Every entry in this file is a machine-learned estimate of what the listed functional would return, not a calculated or measured result. Some random noise has been added.

With the estimated r2SCAN+rVV10 functional, the impurity-modified work of separation for Mg(0001) on Ti-ended Ti2GaC(0001) with 8.8 N atoms per square nanometre between them (remark: this method has passed no lab check, and failed one on pairs that react) works out to 3.4 J m-2.
System: the Ta(110)/TiN(110) interface with a sheet density of 3.4e14 Cl atoms per cm² (remark: this method has passed no lab check, and failed one on pairs that react); functional: estimated r2SCAN+rVV10; interfacial work of separation (both surfaces relaxed, impurity retained by the one that binds it more strongly): 1.72 J m-2.
For the relaxed work of separation of the Zn(0001)/Ti-ended Ti5Si3(10-11) junction incorporating C at a dose of 4.1e14 cm^-2 (remark: this method has passed no lab check, and failed one on pairs that react), estimated r2SCAN+rVV10 yields 1.83 J m-2.
Based on estimated r2SCAN+rVV10, the separation energy per unit area (after relaxation, impurity kept on the side that minimizes the energy) for Mo5Si3(101) covered first with 6.7e14 Cl atoms per square centimetre and then with NiAl(110) (remark: this method has passed no lab check, and failed one on pairs that react) is estimated at 0.3 J m-2.
Estimated DFT-r2SCAN film-substrate work of separation (including relaxation, with the impurity remaining on the surface where it is more stable) for Cu(001) on Mo2N(001) with 6.7 atoms/nm² of N between them (remark: not checked against measurements): 1.02 J m-2.
Our estimated DFT-r2SCAN estimate of the film-substrate work of separation (including relaxation, with the impurity remaining on the surface where it is more stable) for a film of Bi(0001) on ZrSiO4(101) with 9.5 atoms/nm² of Al at the interface (remark: not checked against measurements) is about 0.7 J m-2.
